ML estimates for real and hypothetical materials.

With ML-r²SCAN, we obtain for NTi4Fe5 (P3) a bulk modulus of 153 GPa. Calculations on triclinic Sr15Nb6Co5O25 (P-1, triclinic) with ML-r²SCAN yield a bulk modulus of 120 GPa. With ML-r²SCAN, we obtain for Tl5Gd3O12 (P1) a bulk modulus of 131 GPa. With ML-r²SCAN, we obtain for orthorhombic CaPdSn6 (Amm2, orthorhombic) a bulk modulus of 55 GPa. With ML-r²SCAN, we obtain for Y6Mg21Si2 (R3m) a bulk modulus of 45.0 GPa. Calculations on orthorhombic Hf2TiIn3Au3Se6S3 (Pca2_1, orthorhombic) with ML-r²SCAN yield a bulk modulus of 38.0 GPa. With ML-r2SCAN+U, we obtain for triclinic YMoAsRuW2O12 (P-1, triclinic) a bulk modulus of 111 GPa. Calculations on AgMg2GaTe4 (I-42m) with ML-r2SCAN+rVV10 yield a bulk modulus of 42.7 GPa. Calculations on tetragonal Ti14Si2NiSn2Mo (P4mm, tetragonal) with ML-r²SCAN yield a bulk modulus of 130 GPa. With ML-r²SCAN, we obtain for tetragonal Mn3CuPo4 (I-42m, tetragonal) a bulk modulus of 36.4 GPa. Calculations on orthorhombic La3Mg3SnBi9 (Fmm2, orthorhombic) with ML-r2SCAN+rVV10 yield a bulk modulus of 49.1 GPa. Calculations on Cu2HgSiS4 (P-42m) with ML-r2SCAN+rVV10 yield a bulk modulus of 84 GPa. With ML-r²SCAN, we obtain for triclinic Zn4Se2SO (P-1, triclinic) a bulk modulus of 76 GPa. Calculations on trigonal Mo2AlSi3 (P3_112, trigonal) with ML-r²SCAN yield a bulk modulus of 209 GPa. Calculations on tetragonal VMnAu2 (P4mm, tetragonal) with ML-r²SCAN yield a bulk modulus of 124 GPa. Calculations on monoclinic Co3ZrO5 (P2_1/m, monoclinic) with ML-r2SCAN+U yield a bulk modulus of 159 GPa. With ML-r²SCAN, we obtain for triclinic Sc2In6CuPd2Pt4 (P1, triclinic) a bulk modulus of 124 GPa. With ML-r2SCAN+U, we obtain for AgCuFeCrO4 (Pnma) a bulk modulus of 159 GPa. Calculations on orthorhombic La9Nb7Al3GeC9 (Pmm2, orthorhombic) with ML-r²SCAN yield a bulk modulus of 96 GPa. Calculations on BaLa4Si3O13 (P63) with ML-r²SCAN yield a bulk modulus of 118 GPa. With ML-r2SCAN+rVV10, we obtain for orthorhombic Li2HfSe2Te (Immm, orthorhombic) a bulk modulus of 44.7 GPa. With ML-r²SCAN, we obtain for monoclinic NaLi3HfO4 (P2_1/c, monoclinic) a bulk modulus of 91 GPa. Calculations on Rb6SeS2 (Immm) with ML-r²SCAN yield a bulk modulus of 14.8 GPa. With ML-r2SCAN+rVV10, we obtain for hexagonal RbPt2IrSe6 (P6_3/mcm, hexagonal) a bulk modulus of 33.2 GPa. Calculations on orthorhombic Ba6Mn6Co2O19 (Pbam, orthorhombic) with ML-r2SCAN+U+rVV10 yield a bulk modulus of 126 GPa. With ML-r²SCAN, we obtain for orthorhombic Yb2Pd5Au5 (Fmmm, orthorhombic) a bulk modulus of 131 GPa. Calculations on Er4GeSe3 (I4/mmm) with ML-GGA-PBEsol yield a bulk modulus of 86 GPa. Calculations on triclinic CaGa2SiS6 (P1, triclinic) with ML-r²SCAN yield a bulk modulus of 33.4 GPa. Calculations on Tm2Rh12P7 (P-6) with ML-r²SCAN yield a bulk modulus of 214 GPa. With ML-r²SCAN, we obtain for rhombohedral Pd16BeSb7 (R-3m, rhombohedral) a bulk modulus of 138 GPa. Calculations on orthorhombic PrRhPb (Pnma, orthorhombic) with ML-r²SCAN yield a bulk modulus of 92 GPa. Calculations on trigonal Ge3MoN4 (P-3m1, trigonal) with ML-r²SCAN yield a bulk modulus of 79 GPa.